compound & symmetry & system & method & remark & result \\
\hline
rhombohedral RbMg2(SeO3)2(OH) & R3m, rhombohedral & - & ML-DFT (r2SCAN) & - & heat of formation -1.78 eV atom⁻¹ \\
BL LuCI & - & - & ML-r²SCAN+rVV10 & this method failed a lab check & interfacial work of separation 0.266 J m⁻² \\
a-Pb14Se56S30 & - & - & ML-r²SCAN+rVV10 & a learned potential made the glass & mass density ρ_m 4.33 g/cm^3 \\
monoclinic La2Ir2MgS3 & Cm, monoclinic & - & ML-DFT (r2SCAN) & - & shear modulus G 34.9 GPa \\
Gd2ZrO5 & Cmcm & interstitial Gd & ML-r²SCAN with HSE06 band edges & further charges may be stable & (0/−) charge transition level above the VBM 5.29 eV \\
monoclinic Ti4Te5S & C2/m, monoclinic & - & ML-DFT (r2SCAN) & - & bulk modulus B 46.0 GPa \\
trigonal Ca6Mg7AgGe2Pt6 & P3m1, trigonal & - & ML-DFT (r2SCAN) & - & heat of formation -0.75 eV atom⁻¹ \\
tetragonal CaY2S4 & I-42d, tetragonal & - & ML-hybrid DFT (HSE06) & without LO-TO splitting & top zone-centre optical mode 318 cm-1 \\
triclinic KNaTeO3 & P1, triclinic & neutral V_Te defect, at the Te-rich extreme & ML-DFT (r2SCAN) & - & formation energy E_f 4.70 eV \\
rhombohedral PbZrO3 & R-3c, rhombohedral & - & ML-DFT (r2SCAN) & - & electronic dielectric permittivity ε_el (r2SCAN meta-GGA) 5.93 \\
orthorhombic LaPdAl4 & Cmcm, orthorhombic & - & ML-DFT (r2SCAN) & - & heat of formation -0.62 eV atom⁻¹ \\
orthorhombic AlInN2(010) [wurtzite (10-10)] grown on tetragonal BaSrTi2O6(100) [perovskite (110)] & - & - & ML-r²SCAN+rVV10 & this method failed a lab check & separation work 1.39 J m⁻² \\